These calculated values have been blurred a little, so none is exact

Within approximate HSE06, Ti substituting Hf and migrating via a Hf vacancy [-4] in monoclinic HfO2 is found to have a diffusion barrier (along [0 0 1]) of 2.28 eV.